Estimated by a model fitted to DFT

According to ML-HSE06, Ti on Zr's site next to interstitial Cr in baddeleyite (ZrO2) has a stabilization energy of the pair in Ti_Zr(0) + Cr_i(+3) → Ti_Zr–Cr_i(+3) of 0.43 eV.
According to estimated HSE06, the Fe_Al-Hf_Al pair in α-Al2O3 (remark: shallow levels aren't counted) has a -1/-2 charge-state transition energy above the VBM of 7.43 eV.
According to ML-HSE06, the Mg_Ga-C_i complex in zinc-blende GaSb has a binding energy (positive if they attract) (Mg_Ga(-1) + C_i(0) → Mg_Ga–C_i(-1)) of 0.39 eV.
According to surrogate HSE06, a Co_i interstitial paired with a K interstitial in zinc-blende GaP in F-43m has a binding energy (positive if they attract) (between neutral defects) of 0.56 eV.